Estimated by a model fitted to DFT

Task: estimate the surrogate r²SCAN+rVV10 result for cubic Cu2O(111) with a hexagonal MgMoN2(10-10) overlayer.
Answer: work of separation 1.61 J/m²